Estimated by a model fitted to DFT

{"compound": "Fm-3m ZrC(100) on Pm-3m SrMg(100)", "method": "estimated r2SCAN+rVV10", "work of separation W_sep [J m⁻²]": 1.59}
{"compound": "hexagonal NbAu2(11-20)/cubic lithium telluride (111) interface", "method": "estimated r2SCAN+rVV10", "remark": "this method failed a lab check: work of separation", "work of separation W_sep [J m⁻²]": 1.06}
{"compound": "I4/mmm Gd2BiO2(101) on P63/mmc Ta2AlC(0001)", "method": "estimated r2SCAN+rVV10", "work of separation W_sep [J m⁻²]": 2.63}
{"compound": "P63/mmc Ho(0001) on Fm-3m ZrB12(100)", "method": "estimated r2SCAN+rVV10", "work of separation W_sep [J m⁻²]": 4.13}
{"compound": "P-62m TaN(10-11) on Pnma BaCO3(101)", "method": "estimated r2SCAN+rVV10", "remark": "this method failed a lab check: work of separation", "work of separation W_sep [J m⁻²]": 1.29}
{"compound": "NiAs-type rhodium monotelluride (10-10)/tetragonal germanium dioxide (110) interface", "method": "estimated r2SCAN+rVV10", "remark": "this method failed a lab check: work of separation", "work of separation W_sep [J m⁻²]": 0.35}
{"compound": "P63/mmc Dy(0001) on P3121 IrGe4(10-11)", "method": "estimated r2SCAN+rVV10", "work of separation W_sep [J m⁻²]": 3.08}
{"compound": "F-43m CdSe(100) on I41/amd ZrSiO4(110)", "method": "estimated r2SCAN+rVV10", "work of separation W_sep [J m⁻²]": 0.37}
{"compound": "tetragonal copper gallium diselenide (103)/cubic germanium(110) interface", "method": "estimated r2SCAN+rVV10", "work of separation W_sep [J m⁻²]": 1.36}
{"compound": "P63/mmc V2AlC(0001) on Pm-3m YPt3(100)", "method": "estimated r2SCAN+rVV10", "work of separation W_sep [J m⁻²]": 5.45}
{"compound": "C15 ScNi2(100)/rhombohedral Pt3Te4(0001) interface", "method": "estimated r2SCAN+rVV10", "work of separation W_sep [J m⁻²]": 2.15}
{"compound": "cubic SrTl(110)/bcc tantalum(110) interface", "method": "estimated r2SCAN+rVV10", "work of separation W_sep [J m⁻²]": 2.19}
{"compound": "Fm-3m Ag(111) on P-3m1 MgBe2N2(0001)", "method": "estimated r2SCAN+rVV10", "remark": "this method failed a lab check: work of separation", "work of separation W_sep [J m⁻²]": 1.09}
{"compound": "trigonal tantalum hemicarbide (0001)/rock-salt potassium fluoride (100) interface", "method": "estimated r2SCAN+rVV10", "remark": "this method failed a lab check: work of separation", "work of separation W_sep [J m⁻²]": 0.42}
{"compound": "B20 PdGa(110)/cubic zinc sulfide (110) interface", "method": "estimated r2SCAN+rVV10", "remark": "this method failed a lab check: work of separation", "work of separation W_sep [J m⁻²]": 1.05}
{"compound": "P6/mmm HfB2(0001) on P63/mcm Zr5Al3C(0001)", "method": "estimated r2SCAN+rVV10", "work of separation W_sep [J m⁻²]": 5.4}